Rough figures, taken from calculations and perturbed at random.

According to approximate r2SCAN+rVV10 with HSE06 band edges, the n-type Schottky barrier for orthorhombic YFeO3(001) with a tetragonal Mo2B(101) overlayer (remark: this method failed a lab check: a barrier's change between two metals on one substrate) equals about 1.0 eV.
Here the n-type Schottky barrier for Pm-3m NdCd(100) on Fm-3m CdO(100) (remark: this method failed a lab check: a barrier's change between two metals on one substrate; 4f levels left out) is given by approximate r2SCAN+rVV10 with HSE06 band edges as about -1.29 eV.
System: Zr0.8Ba0.2O1.8 in contact with GaN (remark: a learned potential made the glass; this method failed a lab check: barrier for electrons); functional: approximate r2SCAN with hybrid band edges; conduction band offset (CBO, Zr0.8Ba0.2O1.8 relative to GaN): 2.12 eV.
This section concerns a Lu/c-BN(110) stack (remark: this method failed its lab check), whose n-type Schottky barrier in approximate r2SCAN with HSE06 band edges is about 3.21 eV.
Approximate r2SCAN+rVV10 with HSE06 band edges predicts the n-type Schottky barrier for tetragonal GeO2(100) with a fcc Pd(111) overlayer (remark: this method failed a lab check: a barrier's change between two metals on one substrate) to be about 0.4 eV.
With approximate r2SCAN+rVV10 with HSE06 band edges, the n-type Schottky barrier for monoclinic Cu2SiSe3(010) with a cubic ZrN(100) overlayer (remark: this method failed a lab check: a barrier's change between two metals on one substrate) is about 0.7 eV.
The predicted n-type Schottky barrier for a Ni2Si/Si(110) stack, with Pt segregation (remark: this method failed its lab check), using approximate r2SCAN with HSE06 band edges, is about 0.34 eV.
The approximate r2SCAN with HSE06 band edges result for the n-type Schottky barrier of a Lu3Si5/Si(110) stack, with Pd segregation (remark: this method failed its lab check) is about 0.74 eV.
The value we adopt for the approximate r2SCAN+rVV10 with HSE06 band edges n-type Schottky barrier of tetragonal PrOI(001) with an orthorhombic CaAg(001) overlayer (remark: this method failed a lab check: a barrier's change between two metals on one substrate; 4f levels left out) is 0.06 eV.
The approximate r2SCAN+rVV10 with HSE06 band edges result for the n-type Schottky barrier of the Y(0001)/phosphorene monolayer junction (remark: the sheet didn't stay whole; this method failed a lab check: a barrier's change between two contacts, against spectra) is 0.91 eV.
In this work, the n-type Schottky barrier for the TiN(001)/Li2O(111) interface at the approximate r2SCAN+rVV10 with HSE06 band edges level is about 3.30 eV.
The approximate r2SCAN with HSE06 band edges result for the n-type Schottky barrier of a Ti3Ga/β-Ga2O3(100) stack (remark: this method failed its lab check) is about 0.22 eV.
Approximate r2SCAN with HSE06 band edges puts the n-type Schottky barrier for Sr on AlGaSb2(110) (remark: this method failed a lab check: a barrier's change between two contacts on one III–V crystal; this method failed a lab check: a barrier's change between two nitrides or other such compounds on Si or Ge) at 0.69 eV.
Approximate r2SCAN with hybrid band edges | Ga0.9Y0.1O1.5 in contact with 4H-SiC (remark: a learned potential made the glass; this method failed a lab check: barrier for electrons) | conduction band offset (CBO, Ga0.9Y0.1O1.5 relative to 4H-SiC) | -0.60 eV
The value we adopt for the approximate r2SCAN with hybrid band edges conduction band offset (CBO, Sc0.5Ti0.5O1.27N0.32 relative to WS2) of Sc0.5Ti0.5O1.27N0.32 in contact with WS2 monolayer (remark: a learned potential made the glass; this method failed its lab check) is 0.72 eV.
